crystal  symmetry  system  functional  remark  result
a-TeO₂-ZnO-HfO₂ (molar ratio 78:13:9)  -  -  ML-r²SCAN+rVV10  a learned potential made the glass  Young's modulus 50 GPa
CaLaGaGe  Amm2  -  ML-DFT-r2SCAN  -  phonon-limited resistivity at 300 K 88 μΩ cm
In₂SiSe  P6₃/mmc  (101̄3) face  ML-r²SCAN+rVV10  -  ionization energy 4.9 eV
WSe₂ monolayer on a Ni(111) electrode  -  -  ML-r²SCAN+rVV10  -  unrelaxed work of separation 1.1 J/m²
TiOSe  P4/nmm  (001) face  ML-r²SCAN+rVV10  -  ionization energy 6.0 eV
ScNi6B4  I-42m  (111) surface  ML-DFT-r2SCAN  -  work function 4.5 eV
GeS monolayer on a Cd(101̄0) electrode  -  -  ML-r²SCAN+rVV10 with HSE06 band edges  this method failed a lab check  electron barrier 0.8 eV
In₀.₇₅Ga₀.₂₅As₀.₇₅Sb₀.₂₅/Al₀.₃₁₂₅Ga₀.₆₈₇₅As₀.₆₂₅Sb₀.₃₇₅ heterojunction on InP(001)  -  -  ML-HSE06 with spin–orbit coupling  this method failed a lab check  hole barrier from the first layer into the second 0.2 eV
KTaO3/LaScO3 on CaHfO3(001)  -  -  an ML model of a dielectric-dependent hybrid with spin–orbit coupling  this method failed a lab check  electron barrier from the first layer into the second 2.6 eV
SiO2  C2/c  interstitial As  an ML model of the study of a defect (r²SCAN, against HSE06's band edges)  further charges may be stable  defect's formation energy in mid-gap, under the growth that favours it 5.5 eV
Hf₃ScGe₂  P6̄2m  (303̄2) face  ML-DFT-r2SCAN  -  surface energy 1.8 J/m2
La4BiInB2  P2/m  -  ML-r²SCAN+rVV10  -  bulk modulus 51 GPa
Ti₂Ba₃O₇  I4/mmm  interstitial Ba diffusion, ion charge: 2, path: the easiest  ML-HSE06 on a learned potential's paths  -  migration barrier 0.9 eV
MoLi₂F₆  P3̄1m  -  ML-r²SCAN+U  -  formation energy -3.0 eV/atom
Cr₃Al₂O₁₂  R3̄  -  ML-DFT-PBEsol  -  electronic permittivity 3.8
a-C₉₀Si₆Hf₄ (mass density 3.096 g cm⁻³)  -  -  ML-r²SCAN+rVV10  a learned potential made the glass  Young's modulus 568 GPa